# A fitted model's guesses for materials that may not exist (not simulated directly)

Compound; Method; Remark; Barrier height ΦBn [eV]
film of Rh₃Te₂ on ZnO (101̄0); ML-r2SCAN with HSE06 band edges; this method failed a lab check; 0.39
Na (110) on a rutile-type GeO₂ (100) substrate; ML-r2SCAN+rVV10 with HSE06 band edges; -; -0.34